Estimated by a model fitted to DFT

estimated HSE predicts that an interstitial beryllium atom complexed with an interstitial lithium atom in cubic Y2O3 (space group Ia-3, cubic) (remark: shallow levels aren't counted) has a (+3/+1) level relative to the valence band maximum of 4.01 eV.
surrogate HSE predicts that F on O's site next to Li on Si's site in α-quartz SiO2 (space group P3221) (remark: shallow levels aren't counted) has a (+2/+1) level relative to the valence band maximum of 0.42 eV.
ML-estimated HSE gives zirconium-site lanthanum complexed with oxygen-site selenium in ordered Hf0.5Zr0.5O2 (space group Pc, monoclinic) (ordered alloy) (remark: shallow levels aren't counted) a (+3/+1) level relative to the valence band maximum of 1.34 eV.
surrogate HSE gives boron-site hafnium complexed with the nitrogen vacancy in hexagonal BN (remark: shallow levels aren't counted) a (0/-1) level relative to the valence band maximum of 4.51 eV.